- Cs2XeF8 (#44): ML-r2SCAN predicted smallest valence-to-conduction band separation at the same k-point 3.41 eV
- C14H10Ag2P2O9 (#1): ML-HSE06 predicted smallest valence-to-conduction band separation at the same k-point 4.20 eV
- GaAlB2As4 (I-4): ML-HSE06 predicted smallest valence-to-conduction band separation at the same k-point 1.70 eV
- MgIn2F8 (#12): ML-r2SCAN predicted smallest valence-to-conduction band separation at the same k-point 4.89 eV
- KNa5Cu6WS5O4 (#2): ML-r²SCAN+rVV10 predicted smallest valence-to-conduction band separation at the same k-point 1.46 eV
- Cs6Fe2O5 (#8): ML-HSE06 predicted smallest valence-to-conduction band separation at the same k-point 2.87 eV
- Ag6Ru2O7 (P-1): ML-r2SCAN predicted smallest valence-to-conduction band separation at the same k-point 0.31 eV
- Ac3O3(BO3) (#36): ML-r2SCAN predicted smallest valence-to-conduction band separation at the same k-point 4.00 eV
- CoPd2HfO6 (#1): ML-r²SCAN+U predicted smallest valence-to-conduction band separation at the same k-point 0.61 eV
- BOF (#166): ML-HSE06 predicted smallest valence-to-conduction band separation at the same k-point 9.04 eV
- Li2FeBrF8 (Immm): ML-r2SCAN predicted smallest valence-to-conduction band separation at the same k-point 2.10 eV
- NdAlTe3 (#40): ML-r²SCAN+rVV10 (remark: 4f levels left out) predicted smallest valence-to-conduction band separation at the same k-point 1.27 eV
- CsCeSiSe4 (#19): ML-HSE06 predicted smallest valence-to-conduction band separation at the same k-point 3.19 eV
- MgTiNi2Bi2 (#122): ML-HSE06 predicted smallest valence-to-conduction band separation at the same k-point 0.53 eV
- K3LaAuBr3O7 (P-1): ML-HSE06 predicted smallest valence-to-conduction band separation at the same k-point 3.28 eV
- Ba6Sb3HBr2 (C2/m): ML-r²SCAN+rVV10 predicted smallest valence-to-conduction band separation at the same k-point 1.28 eV
- LaBiPtS5 (Pca21): ML-r²SCAN+rVV10 predicted smallest valence-to-conduction band separation at the same k-point 1.02 eV
- Mg2ZnF6 (#162): ML-HSE06 predicted smallest valence-to-conduction band separation at the same k-point 8.26 eV
- Rb2SrPH (#123): ML-HSE06 predicted smallest valence-to-conduction band separation at the same k-point 1.78 eV
- KCaP (#189): ML-r2SCAN predicted smallest valence-to-conduction band separation at the same k-point 1.84 eV
- RbAlF4 (Cmcm): ML-r²SCAN+U predicted smallest valence-to-conduction band separation at the same k-point 7.87 eV
- K2Ta4O11 (#38): ML-HSE06 predicted smallest valence-to-conduction band separation at the same k-point 4.59 eV
- MgCu2HfS4 (#10): ML-HSE06 predicted smallest valence-to-conduction band separation at the same k-point 1.25 eV
- CuSbN2F6 (#62): ML-HSE06 predicted smallest valence-to-conduction band separation at the same k-point 4.05 eV
- Co4H15N5O5S (P-1): ML-r²SCAN+rVV10 predicted smallest valence-to-conduction band separation at the same k-point 1.45 eV
- Li2SrSnBr6 (C2/c): ML-HSE06 predicted smallest valence-to-conduction band separation at the same k-point 4.18 eV
- LuYAg2O4 (#164): ML-HSE06 predicted smallest valence-to-conduction band separation at the same k-point 4.08 eV
- ordered Mg0.2Zn0.8S (#166): ML-HSE06 predicted smallest valence-to-conduction band separation at the same k-point 2.95 eV
- HgAlSiSb3 (#20): ML-HSE06 predicted smallest valence-to-conduction band separation at the same k-point 0.93 eV
- CuTi2F6 (#15): ML-r²SCAN+U+rVV10 predicted smallest valence-to-conduction band separation at the same k-point 0.68 eV
- Rb4LiCa8SeI2BrCl16 (#1): ML-HSEsol predicted smallest valence-to-conduction band separation at the same k-point 5.01 eV
- GeO2(SeO3) (P21/c): ML-HSE06 predicted smallest valence-to-conduction band separation at the same k-point 4.08 eV